NaSr2Al2Si5 (P-6)
functional: ML-r2SCAN meta-GGA
stiffness coefficient c13: 29 GPa

monoclinic Os₂Ca₂C₃ (P2₁/c)
functional: ML-r2SCAN meta-GGA
spectral width of the indefinite-permittivity range: 0.000 eV

tetragonal Cu₂Ba₅O₈ (I4/mmm)
functional: ML-r²SCAN + spin-orbit coupling
spin-splitting coefficient αVB: 0.0000 eV Å

Cmcm ZrGe₂(021)/P3̄m1 Sm₂O₂S(011̄1) stack
functional: ML-r²SCAN+rVV10
shortest nearest-neighbour distance across the interface: 1.95 angstrom

Yb4Sc3Si6Ni14C5 (Cm)
functional: ML-r2SCAN meta-GGA
spin-wave bandwidth: 79 meV

Pd3InAl (P21/m)
functional: ML-r2SCAN meta-GGA
resistivity × MFP along the best axis: 10.6 ×10⁻¹⁶ Ω m²

tetragonal BeS₂O₇ (P4̄2₁m)
functional: ML-DD-r²SCANH with spin-orbit coupling
DD-r2SCANH minimum direct gap minus fundamental gap: 0.035 eV

monoclinic CdAu₄P₁₂ (P2₁/c)
functional: ML-r2SCAN meta-GGA
band-gap shift per unit pressure: -16 meV/GPa